Estimates, from a fitted model

For each compound: ML-estimated ε_0; ML-estimated highest phonon frequency [cm⁻¹]; ML-estimated total thermal conductivity [W/(m K)]; ML-estimated melting point T_m [kelvin]
ZnS₂(FeO₄)₂: 7.9, 1200, 2.3, 1100
CeAsGeO₆: 12.8, 810, 5.6, 1700
KF₀.₁Br₀.₉: 4.98, 150, 2.2, 950
NdScTe₃: 21.8, 210, 1.0, 1700
ErSClO₄: 6.9, 1200, 2.9, 1200
CsFeO2 (Fd-3m): 12.5, 710, 3.1, 1600
DyTaGeO₆: 19.6, 870, 3.1, 1900
Ba2MnGe2O7: 9.6, 850, 2.0, 1600
Zn₈In₁₂SiO₂₈: 11.4, 740, 5.8, 1900
Cd1.14Fe1.71O4: 14.9, 660, 5.7, 1600
Sr₀.₁₆Cd₀.₈₄As₂: 21.3, 250, 1.1, 980
Li3Ni2Te3IO13: 9.7, 800, 2.1, 1200
SrZr₂PbO₆: 67, 770, 2.1, 2200
YH3Se3: 10.6, 2200, 1.8, 720
AlMgFeO4: 11.8, 750, 8, 1900
ZnTeO₄: 12.0, 800, 11, 1300
EuTiPO₆ (Pnma): 17.4, 1100, 3.6, 1700